Approximate values from a learned model for materials that may not exist (not first-principles results):

| crystal | symmetry | functional | remark | result |
|---|---|---|---|---|
| FrIO4 | #62 | ML-r²SCAN | - | hole mass (along c) 17.9 m_e |
| CrSrP2O7 | #2 | ML-HSE06 | - | estimated least direct gap 4.40 eV |
| CuZn9Cr2 | #123 | ML-r²SCAN | - | volume 13.8 Å³/atom |
| amorphous Zr54Pb46 oxide | - | ML-r²SCAN with HSE06's shift | a learned potential made the glass; this method failed a lab check | refractive index at 633 nm 2.275 |
| ScTe6Ge6 | #191 | ML-r²SCAN | - | mean phonon frequency 111 cm-1 |
| YPdAl2 | Cmcm | ML-r²SCAN | - | least unscreened plasma energy over polarisations 3.40 eV |
| Sc6SbAl5 | #63 | ML-r²SCAN | - | bulk over shear modulus 1.84 |
| Hg0.3125Cd0.6875Se/In0.625Al0.375As0.5Sb0.5 on InAs(001) | - | ML-HSE06 + SOC | - | estimated second layer's gap 0.79 eV |
| CaGa15Ni3Ge6W6 | #123 | ML-r²SCAN | - | lowest plasmon 17.5 eV |
| Ir3CaGe | #129 | ML-r²SCAN | - | mean sound speed 2.62 km/s |
| Pd5Fe10Al3S3 | #31 | ML-r²SCAN | - | volume 13.8 Å³/atom |
| VLu2B6 | #55 | ML-r²SCAN | - | rms Fermi velocity 3.03 ×10⁵ m/s |